Estimates for ideal, clean interfaces

[ML-estimated r2SCAN+rVV10] film of Ti(0001) on ruthenium diboride-structured RuB2(110) (remark: this method has passed no lab check, and failed one on pairs that react): work of separation (WoS) = 5.2 J/m²